Surrogate-model predictions

Calculations on I4/mcm CoSn2(101) on P63/mmc Ti2GaN(0001) with estimated r2SCAN+rVV10 yield an interface separation energy of 3.67 J/m2. Calculations on P-6m2 LiPd(10-11) on P42/mmc PtS(110) with estimated r2SCAN+rVV10 (remark: this method failed a lab check: work of separation) yield an interface separation energy of 2.32 J/m2. Calculations on hexagonal ZnS(0001)B with a cubic GaP(111)B overlayer with estimated r2SCAN+rVV10 yield an interface separation energy of 0.49 J/m2. Calculations on hexagonal Ti(0001) with a cubic LaZn(111) overlayer with estimated r2SCAN+rVV10 yield an interface separation energy of 2.74 J/m2. Calculations on hexagonal MoTe2(0001) with a hexagonal Sm(0001) overlayer with estimated r2SCAN+rVV10 (remark: this method failed a lab check: work of separation) yield an interface separation energy of 1.68 J/m2. Calculations on Pnma IrSi(010) on P42/mnm RuO2(110) with estimated r2SCAN+rVV10 yield an interface separation energy of 3.14 J/m2. With estimated r2SCAN+rVV10, we obtain for hexagonal TaB2(10-11) with a hexagonal WC(10-10) overlayer an interface separation energy of 3.64 J/m2. Calculations on monoclinic Ta6S(100) with a cubic CoSi2(110) overlayer with estimated r2SCAN+rVV10 yield an interface separation energy of 3.87 J/m2.